Properties predicted by machine learning for known or invented materials (not first-principles results).

With ML-DFT-r2SCAN, we obtain for trigonal Ca$_3$O$_{15}$Rb$_2$Ta$_2$W$_2$ [P$\bar{3}$m1] an estimated VBM–CBM gap of 3.22 eV.
Calculations on orthorhombic GeHoSn [Cmcm] with ML-r2SCAN+rVV10 yield a compression modulus of 75 GPa.
Calculations on melt-quenched amorphous CaTiLa (atomic ratio Ca:Ti:La = 47:41:12) with ML-DFT-r2SCAN (remark: a learned potential made the glass) yield a dens. of 2.86 g/cc.
With ML-r2SCAN with HSE06 band edges, we obtain for the GaAs (100)–Nb$_5$Si$_3$ interface (remark: this method failed a lab check) an electron barrier height of 0.60 eV.
Calculations on trigonal ordered ZnSe$_{0.8}$S$_{0.2}$ [P3m1] with ML-r2SCAN+rVV10 yield a modulus of rigidity (G) of 30.1 GPa.
Calculations on trigonal IrNaO$_6$Pt [P$\bar{3}$1c] with ML-DFT-r2SCAN yield a compression modulus of 68 GPa.
Calculations on orthorhombic LiMoO$_7$W [I222] with ML-DFT-r2SCAN yield an orientation-averaged linear expansion coefficient α(300 K) of 16.1 10⁻⁶/K.
Calculations on the In$_2$AsP (001)–TaIr interface with ML-r2SCAN with HSE06 band edges (remark: this method failed a lab check) yield an electron barrier height of -0.03 eV.
With ML-DFT-r2SCAN, we obtain for the (121) surface plane of orthorhombic niobium subcarbide [Pbcn] a work function Φ of 4.16 eV.
Calculations on the (01$\bar{1}$1) surface plane of trigonal Be$_4$CaMgP$_4$ [P$\bar{3}$m1] with ML-r2SCAN+rVV10 yield a specific surface energy of 0.73 J/m2.
With ML-DFT-r2SCAN, we obtain for orthorhombic Ga$_2$In [Cmmm] a compression modulus of 51.0 GPa.
Calculations on amorphous Ta36Al25Ti22Mg17 oxide with ML-r2SCAN with HSE06's shift (remark: a learned potential made the glass; this method failed a lab check) yield an estimated Tauc gap of 4.43 eV.
With ML-r2SCAN with HSE06's shift, we obtain for amorphous Ta72Bi20Ti8 oxide (remark: a learned potential made the glass; this method failed a lab check) an estimated Tauc gap of 4.31 eV.
With ML-r2SCAN with HSE06 band edges, we obtain for a substitutional fluorine impurity at the oxygen site in orthorhombic strontium zinc oxide [Pna2$_1$] (growth conditions giving the lowest defect formation energy) (remark: further charges may be stable) a formation energy for E$_F$ in the middle of the band gap of 0.05 eV.
With ML-DFT-HSE06, we obtain for cubic AcNa$_3$O$_{12}$Os$_2$Si$_2$ [Pn$\bar{3}$] an estimated VBM–CBM gap of 2.04 eV.
With ML-DFT-r2SCAN, we obtain for amorphous Al65Ti16La14Be5 oxide (remark: a learned potential made the glass) an estimated E$_g$ (with band tails) of 3.37 eV.
With an ML model of a learned potential, we obtain for glassy Mg–Ge–O–N (31.6 at.% Mg, 15.5 at.% Ge, 33.3 at.% O and 19.6 at.% N) a dens. of 3.37 g/cc.
Calculations on Au as a dilute alloying solute in hexagonal iron [P6$_3$/mmc] with ML-DFT-r2SCAN yield an enthalpy of solution from the pure element of 0.85 eV.
With ML-DFT-HSE06, we obtain for tetragonal Hf$_2$Te$_5$W$_2$ [I4mm] an estimated VBM–CBM gap of 0.00 eV.
Calculations on a molybdenum-on-scandium antisite in orthorhombic MoO$_6$Sc$_2$ [Pbca] with ML-DFT-HSE06 (remark: further charges may be stable) yield a transition level ε(+1/0) measured from the VBM of 3.07 eV.
With ML-r2SCAN+rVV10, we obtain for the (100) surface plane of orthorhombic Ba$_2$P$_4$Sn [Cmc2$_1$] (from the bulk band edges) a VBM depth below vacuum of 3.87 eV.
With ML-r2SCAN+rVV10, we obtain for the Rh (111)/Si-ended CoSi (111) (FeSi type) interface (remark: this method failed a lab check) a work of separation (WoS) of 4.32 J/m2.
Calculations on the (11$\bar{2}$6) surface plane of trigonal FeMn$_2$V$_3$ [P$\bar{3}$m1] with ML-DFT-r2SCAN yield a work function Φ of 3.90 eV.
With ML-DFT-r2SCAN, we obtain for tetragonal Br$_{12}$Ra$_3$Y$_2$ [P4/mbm] (300 K) a k$_L$ (no isotope scattering) of 0.37 W/(m K).